formula, space group, case, functional, remark, result
Ti2BN (211) surface, Pm-3m, -, ML-r²SCAN, -, adsorption energy of H2O by r2SCAN -1.10 eV
Fe3In, Fm-3m, -, ML-GGA-PBEsol, -, phonon-limited resistivity at 300 K 14.5 μΩ cm
SrWO3F2, Ama2, -, ML-HSE, -, electronic permittivity 2.84
HfW2 (100) (Fd-3m) on a Ba2CaWO6 (001) (I4/m) substrate, -, -, ML-r2SCAN+rVV10 with HSE06 band edges, this method failed a lab check, electron barrier 0.47 eV
MnGa (001) (P4/mmm)/Ca2Ta2O7 (100) (Fd-3m) stack, -, -, ML-r2SCAN+rVV10, this method failed a lab check, work of separation 1.43 J/m²
Ti6Ga2C (100) surface, P4/mmm, -, ML-r²SCAN, -, adsorption energy of H by r2SCAN -1.17 eV
LiCdTeCl, I212121, -, ML-r2SCAN+rVV10, -, formation energy -1.17 eV per atom
NbSi2 (10-12) surface, P6422, -, ML-r²SCAN, -, work function 4.48 eV
Be2GeSiAs4, I-4, "Ge/Si site exchange, charge: 0", ML-r2SCAN+rVV10, -, energy to exchange two nearby atoms -0.05 eV
Ti2Be2C3 (0001) surface, P63/mmc, -, ML-r²SCAN, -, work function 3.47 eV
KCrP2SeS6, C2, "neutral K vacancy, K-rich", ML-r²SCAN, -, formation energy 4.23 eV
Sr5Mn5O17, Pnnm, "Mn/Sr site exchange, charge: 0", ML-r²SCAN, -, energy to exchange two nearby atoms 4.24 eV
Y5Zn3Sn5Pt8, R-3m, -, ML-r²SCAN, -, formation energy -0.96 eV per atom
Mg3GeSe4, I-42m, -, ML-r2SCAN+rVV10, -, electron effective mass 0.58 electron masses
GdB3O6, P21/c, "substitutional F on the O site, in the growth regime where the defect forms most readily", ML-r2SCAN with HSE06 band edges, further charges may be stable, formation energy with Fermi level in mid gap 0.74 eV
amorphous SiO2/HfO2 stack with an oxide layer whose cations are 75% niobium and 25% europium, -, -, ML-r²SCAN, a learned potential made the glass; this method failed a lab check; the HfO2 is largely crystalline, threshold shift -0.209 V
Nd2Hf3Zr3TiO17, P-1, -, ML-r²SCAN, -, bulk modulus 173 GPa
Mo8Rh3W3 (11-20) surface, P-62m, -, an ML model of the study of adsorption in HSE06 (starting from r2SCAN's structures), -, adsorption energy of S by HSE06 -3.05 eV
Sb2As4Se3S6, Pnma, -, ML-r2SCAN+rVV10, -, mean lattice thermal conductivity with one isotope of each element at 300 K by the Boltzmann equation in r2SCAN 0.79 W/(m K)
Ni3ZnO4, Pmmm, vacant O site, ML-DD-RSH-CAM, further charges may be stable, transition level above valence band (+1/0) 2.50 eV
Rb2Ba2SrTe4, P-3m1, -, ML-r2SCAN and r2SCAN+rVV10, -, electronic permittivity 4.65
KP7, Pbcm, at 300 K, ML-r2SCAN+rVV10, -, isotopically pure lattice thermal conductivity 1.02 W/(m K)
NbN (100) (Fm-3m)/ScSe (100) (Fm-3m) stack, -, -, ML-r2SCAN+rVV10, this method failed a lab check, work of separation 1.27 J/m²
single-layer PtSe2 supported on CoSi2 (110), -, -, ML-r2SCAN+rVV10, -, unrelaxed work of separation 1.03 J/m²